Neural-network predictions for real and hypothetical materials (not simulated directly)

[ML-r2SCAN+rVV10 with HSE06 band edges] AlGa2P3 (space group I4), point defect P_i (remark: further charges may be stable): (0/-) CTL above the VBM = 1.26 eV
[ML-r2SCAN+rVV10 with HSE06 band edges] ZnMgGe2As4 (space group I-4), point defect Co_Mg (remark: further charges may be stable): (0/-) CTL above the VBM = 0.99 eV
[ML-r2SCAN+rVV10 with HSE06 band edges] C9H7AgN2 (space group P21), Bi on N's site (remark: further charges may be stable): (0/-) CTL above the VBM = 3.10 eV
[ML-r2SCAN with HSE06 band edges] Mo2MgS7 (space group P2_1), point defect Sb_S (remark: further charges may be stable): (0/-) CTL above the VBM = 1.07 eV